{"compound": "TiCu5Zn6", "space_group": "Immm", "method": "ML-r2SCAN", "smallest eigenvalue of the unscreened plasma frequency tensor [eV]": 3.0}
{"compound": "Ni2IrSi", "space_group": "Cmcm", "method": "ML-r2SCAN", "smallest eigenvalue of the unscreened plasma frequency tensor [eV]": 3.4}
{"compound": "Ge5AgS", "space_group": "P4/mmm", "method": "ML-r2SCAN", "smallest eigenvalue of the unscreened plasma frequency tensor [eV]": 3.9}
{"compound": "CaYMn2P2", "space_group": "P-3m1", "method": "ML-r2SCAN", "smallest eigenvalue of the unscreened plasma frequency tensor [eV]": 1.1}
{"compound": "Sc3Hg3Ge2", "space_group": "Cmcm", "method": "ML-r2SCAN", "smallest eigenvalue of the unscreened plasma frequency tensor [eV]": 2.4}
{"compound": "Sc2TaTi8Ga7", "space_group": "C2/m", "method": "ML-r2SCAN", "smallest eigenvalue of the unscreened plasma frequency tensor [eV]": 1.5}
{"compound": "BaLa4S5", "space_group": "C2/m", "method": "ML-r2SCAN+rVV10", "smallest eigenvalue of the unscreened plasma frequency tensor [eV]": 3.7}
{"compound": "BaRh4B4", "space_group": "P42/n", "method": "ML-r2SCAN", "smallest eigenvalue of the unscreened plasma frequency tensor [eV]": 2.2}
{"compound": "SrPtIrZn", "space_group": "R3m", "method": "ML-r2SCAN", "smallest eigenvalue of the unscreened plasma frequency tensor [eV]": 2.2}
{"compound": "La4PtZn3", "space_group": "P4/mmm", "method": "ML-r2SCAN", "smallest eigenvalue of the unscreened plasma frequency tensor [eV]": 3.0}
{"compound": "FeIrGe", "space_group": "Pnma", "method": "ML-r2SCAN", "smallest eigenvalue of the unscreened plasma frequency tensor [eV]": 3.2}
{"compound": "LuMnB2", "space_group": "Pnma", "method": "ML-r2SCAN", "smallest eigenvalue of the unscreened plasma frequency tensor [eV]": 1.6}
{"compound": "MnPd6Al", "space_group": "P4/mmm", "method": "ML-r2SCAN", "smallest eigenvalue of the unscreened plasma frequency tensor [eV]": 4.7}
{"compound": "Ag2Zn7Ga2", "space_group": "C2/m", "method": "ML-r2SCAN", "smallest eigenvalue of the unscreened plasma frequency tensor [eV]": 6.1}
{"compound": "InAuSe2", "space_group": "R-3m", "method": "ML-r2SCAN", "smallest eigenvalue of the unscreened plasma frequency tensor [eV]": 0.9}
{"compound": "Pt8AgRh2", "space_group": "C2/m", "method": "ML-r2SCAN", "smallest eigenvalue of the unscreened plasma frequency tensor [eV]": 4.2}